Estimates from a network trained on simulations for materials that may not exist (not simulated directly)

- YC₂/Si(110) interface, with In segregated at the interface: ML-r2SCAN meta-GGA interface energy 0.4 J/m²
- ZrCr₂/β-Ga₂O₃(001) interface: ML-r2SCAN with HSE06 band edges (remark: this method failed a lab check) electron barrier 0.1 eV
- Ag16Cd8SnSi7S32 (Cm): ML-r2SCANh estimated band gap 2.0 eV
- monoclinic MgTa₆Sb₄Pb₂O₂₈ (P2₁): ML-r2SCAN meta-GGA electronic permittivity by r2SCAN 4.6
- Fe₃V/a-ZrO₂: ML-r2SCAN meta-GGA (remark: a learned potential made the glass) unrelaxed work of separation 2.9 J/m²
- orthorhombic Mn₄TaN₅ (Immm): ML-DFT (PBEsol) resistivity at 300 K 66 μΩ cm
- triclinic K₂Ti₁₂O₂₅ (P1): ML-HSE06 hybrid DFT electronic permittivity 4.4
- amorphous hafnium silicon strontium oxide (Hf₀.₇Si₀.₂₃Sr₀.₀₇O₁.₉₃): ML-r2SCAN+rVV10 (remark: a learned potential made the glass) formation energy -3.5 eV/atom
- amorphous Ge28S10Se30Te32: ML-r2SCAN+rVV10 (remark: a learned potential made the glass) Young's modulus 18 GPa
- tetragonal ScMn₇Al₁₂V₄ (P4/mmm): ML-r2SCAN meta-GGA plasma frequency 2.6 eV
- film of WSi₂(110) on hexagonal CdS(112̄0): ML-r2SCAN+rVV10 with HSE06 band edges (remark: this method failed a lab check) electron barrier 0.2 eV
- orthorhombic Ba₂HoGaTe₅ (Cmc2₁): ML-r2SCAN meta-GGA bulk modulus 30 GPa
- Cs5Te2Cl (I4/mcm), (310) surface, from the bulk band edges: ML-HSE06 hybrid DFT ionization potential 3.2 eV
- tetragonal Na₆Y₄HfO₁₁ (I4mm): ML-r2SCAN meta-GGA hole mass 1.9 m_e
- interface of Sr₀.₅Pb₀.₅HfO₃ with Sr₀.₅Pb₀.₅TiO₃ (substrate: PbSn₀.₅Ti₀.₅O₃(001)): an ML model of a dielectric-dependent hybrid+SOC (remark: this method failed a lab check) hole barrier from the first layer into the second -0.1 eV
- amorphous Sb18Si18S56Se8: ML-r2SCAN+D3 (remark: a learned potential made the glass) formation energy -0.4 eV/atom